Crystal	Space group	Case	Method	Formation energy E_f [eV]
NiGe₃	Pnma, no. 62	neutral V_Ni, Ni-rich chemical potentials	ML-r2SCAN	1.54